Estimates, from a fitted model

# ML-estimated band gap E_g [eV]; ML-estimated bulk modulus [GPa]; ML-estimated θ_D [kelvin]; ML-estimated formation enthalpy [eV/atom]
Sr5MnSb2O11 2.74, 124, 430, -2.67
Si0.95Ge0.05O2 8.18, 43.5, 570, -3.08
Lu1.94Yb0.06O3 5.65, 157, 390, -3.92
RbNa0.97Li0.03O 3.04, 34.4, 260, -1.34
Y1.96Gd0.04O3 5.74, 146, 480, -3.96
Ni2GeTe0.3O3.7 (No. 227) 2.96, 184, 510, -1.51
P3S4SeCl5 (No. 19) 2.93, 11.1, 170, -0.55
LuAs0.2P4.8O14 7.21, 51, 430, -2.62